Machine-learning estimates, not calculations

Task: estimate the ML-r2SCAN+rVV10 result for a RuAl(110)/YSe(100) junction.
Answer: work of separation 2.16 J/m²

Task: estimate the ML-r2SCAN+rVV10 result for I-43d Y2C3(110) on I4/mcm Mo5Si3(110).
Answer: work of separation 2.91 J/m²

Task: estimate the ML-r2SCAN+rVV10 result for a hexagonal C(0001)/cubic ZnS(111)B junction (remark: this method failed a lab check: work of separation).
Answer: work of separation 0.31 J/m²

Q: What does ML-r2SCAN+rVV10 give for an YGe3(010)/BaHBr(001) junction (remark: this method failed a lab check: work of separation)?
A: The work of separation is 0.27 J/m².